Crystal & Symmetry & Case & Theory & Remark & Result \\
\hline
amorphous GeAsSbSe (atomic ratio Ge:As:Sb:Se = 6:12:23:59) & - & - & ML-r²SCAN+D3 & a learned potential made the glass & estimated E_gap (excl. tail states) 1.61 eV \\
I4/mcm TlInTe2(100) on P63mc InN(10-10) & - & - & ML-r²SCAN+rVV10 & this method failed a lab check & work per unit area to separate the interface into two free surfaces 0.84 J/m2 \\
scheelite-type LuAsO4 & - & Cl_O defect & ML-r²SCAN with HSE06 band edges & further charges may be stable & transition level ε(+1/0) measured from the VBM 3.95 eV \\
RhCoGe2 & P21/m, No. 11 & germanium interstitial migration, path: the easiest & ML-r²SCAN on a learned potential's paths & - & migration energy barrier 0.54 eV \\
(2 1 0) YZr2P surface & Fm-3m, No. 225 & - & ML-r2SCAN & - & work function φ 3.18 eV \\
tetragonal SrS2 (112)/cubic CaTe (100) heterostructure & - & - & ML-r²SCAN+rVV10 with HSE06 band edges & - & VBO (SrS2 − CaTe) -0.14 eV \\
Cu4SiP8 & I41/a, No. 88 & Te_P defect & ML-DD-RSH-CAM & further charges may be stable & transition level ε(0/−1) measured from the VBM 1.56 eV \\
Cs2BaW2O8 & R-3m, No. 166 & - & ML-r²SCANh & - & enthalpy of formation -2.60 eV/atom \\
FrNaSe & P4/nmm & Mg on Na's site, in the growth that favours it most & ML-r²SCAN+rVV10 with HSE06 band edges & further charges may be stable & formation energy for E_F in the middle of the band gap -0.55 eV \\
half-Heusler ThNiSn (110)/tetragonal CuGaS2 (110) heterostructure & - & - & ML-r²SCAN+rVV10 with HSE06 band edges & - & VBO (ThNiSn − CuGaS2) 0.78 eV \\
2L-AcAsS4 & - & - & ML-r²SCAN+rVV10 & this method failed a lab check & energy per unit area required to separate the layers 0.266 J/m2 \\
junction between Ca0.5Ba0.5SnO3 and Sr0.5Pb0.5Zr0.5Sn0.5O3 on PbSnO3(001) & - & - & an ML model of a dielectric-dependent hybrid + SOC & this method failed a lab check & VBO (Ba0.5Ca0.5SnO3 − Sr0.5Pb0.5Zr0.5Sn0.5O3) -1.34 eV \\